| formula | space group | system | functional | remark | result |
|---|---|---|---|---|---|
| Cu5P3Se5Si5V2 | F-43m | - | ML-r2SCANh | - | ε_s 13 |
| Hf4Bi4Pb3O17 | Cm | interstitial O | ML-r2SCAN with HSE06 band edges | further charges may be stable | transition level ε(+1/0) measured from the VBM 0.6 eV |
| YbU4CdNi2 | P1 | - | ML-r2SCAN | - | compression modulus 83 GPa |
| GaAs0.6875Sb0.3125/Al0.375Ga0.625As0.8125P0.1875 on Si0.5Ge0.5(110) | - | - | ML-HSE06+SOC | this method failed a lab check | conduction-band offset (second layer minus the first layer) 0.2 eV |
| P63/mmc MoS2(0001) on F-43m GaAs(111)B | - | - | ML-r2SCAN+rVV10 with HSE06 band edges | - | valence-band offset (film minus the substrate) -1.0 eV |
| CdAlSbS | R3m | In on Cd's site, in the growth that favours it most | ML-r2SCAN+rVV10 with HSE06 band edges | further charges may be stable | energy of defect formation with the Fermi level at the gap centre 0.4 eV |
| Co3IrZr2 | R-3m | - | ML-r2SCAN | - | compression modulus 181 GPa |
| largely disordered AlY on an alumina substrate, with 7 interfacial O atoms per nm² | - | - | ML-r2SCAN | a learned potential made the glass; this method failed a lab check | metal gate effective work function 3.1 eV |